Estimates for ideal, clean interfaces

According to ML-predicted r2SCAN+rVV10, P6/mmm BaAg5(10-10) on P63/mmc NiSb(0001) has a work of interfacial separation of 2.21 J m⁻².
According to ML-predicted r2SCAN+rVV10, MgSe(100) [Fm-3m] grown on Ba4Sb2O(001) [I4/mmm] has a work of interfacial separation of 0.64 J m⁻².
According to ML-predicted r2SCAN+rVV10, Ti2AlC(0001) [P63/mmc] grown on IrGe(011) [Pnma] has a work of interfacial separation of 4.37 J m⁻².
At the ML-predicted r2SCAN+rVV10 level, Pm-3m ScPd3(111) on Pmc21 AlGaN2(100) [wurtzite (11-20)] (remark: this method failed a lab check: work of separation) shows a work of interfacial separation of 2.22 J m⁻².
According to ML-predicted r2SCAN+rVV10, LiF(100) [Fm-3m] grown on LiCl(100) [Fm-3m] has a work of interfacial separation of 0.2 J m⁻².
According to ML-predicted r2SCAN+rVV10, PdCoO2(01-12) [R-3m] grown on InAs(110) [F-43m] (remark: this method failed a lab check: work of separation) has a work of interfacial separation of 1.18 J m⁻².
At the ML-predicted r2SCAN+rVV10 level, CoSi(111) [P213] grown on RbLaO2(0001) [R-3m] (remark: this method failed a lab check: work of separation) shows a work of interfacial separation of 0.65 J m⁻².
At the ML-predicted r2SCAN+rVV10 level, Sr3SnO(100) [Pm-3m] grown on LaBO3(101) [Pnma] (remark: this method failed a lab check: work of separation) shows a work of interfacial separation of 1.29 J m⁻².
At the ML-predicted r2SCAN+rVV10 level, Fd-3m NdMg2(110) on F-43m ZnTe(110) (remark: this method failed a lab check: work of separation) shows a work of interfacial separation of 1.47 J m⁻².
At the ML-predicted r2SCAN+rVV10 level, Li2PdO2(011) [Immm] grown on SrMg2N2(0001) [P-3m1] shows a work of interfacial separation of 0.93 J m⁻².
According to ML-predicted r2SCAN+rVV10, YSi2(103) [I41/amd] grown on HoMg(100) [Pm-3m] has a work of interfacial separation of 2.48 J m⁻².
At the ML-predicted r2SCAN+rVV10 level, Fe(111) [Im-3m] grown on LaMg2(111) [Fd-3m] shows a work of interfacial separation of 2.85 J m⁻².
At the ML-predicted r2SCAN+rVV10 level, Co2AlSi2(01-11) [P-3m1] grown on CeO2(111) [Fm-3m] (remark: this method failed a lab check: work of separation) shows a work of interfacial separation of 1.63 J m⁻².
According to ML-predicted r2SCAN+rVV10, HfSi(110) [Pnma] grown on Ti(0001) [P63/mmc] has a work of interfacial separation of 3.88 J m⁻².
According to ML-predicted r2SCAN+rVV10, the Ni(001)/LaScO3(010) interface (remark: this method failed a lab check: a work of adhesion's change between two substrates) has a work of separation (WoS) of 1.69 J m⁻².
According to ML-predicted r2SCAN+rVV10, YRh2(110) [Fd-3m] grown on Ni2Ge(100) [Pnma] has a work of interfacial separation of 3.35 J m⁻².
According to ML-predicted r2SCAN+rVV10, Zr3AlN(001) [Cmcm] grown on VTc(110) [Pm-3m] has a work of interfacial separation of 4.07 J m⁻².
According to ML-predicted r2SCAN+rVV10, Zn(0001) [P63/mmc] grown on HfB2(0001) [P6/mmm] has a work of interfacial separation of 3.51 J m⁻².
According to ML-predicted r2SCAN+rVV10, Fd-3m MgCu2(110) on C2/c Cu6Sn5(100) has a work of interfacial separation of 2.47 J m⁻².
At the ML-predicted r2SCAN+rVV10 level, YPt2(111) [Fd-3m] grown on Pt2Si(101) [I4/mmm] shows a work of interfacial separation of 3.18 J m⁻².
According to ML-predicted r2SCAN+rVV10, YSi(010) [Cmcm] grown on AuSn4(001) [Ccce] has a work of interfacial separation of 1.57 J m⁻².
According to ML-predicted r2SCAN+rVV10, the Pd(111)/ZnTiO3(0001) interface (remark: this method failed a lab check: a work of adhesion's change between two substrates) has a work of separation (WoS) of 1.26 J m⁻².
According to ML-predicted r2SCAN+rVV10, FePt(001) [P4/mmm] grown on MnAl(001) [P4/mmm] has a work of interfacial separation of 6 J m⁻².
At the ML-predicted r2SCAN+rVV10 level, I41/amd Zr9S2(001) on I4/m Ta4N5(001) shows a work of interfacial separation of 3.39 J m⁻².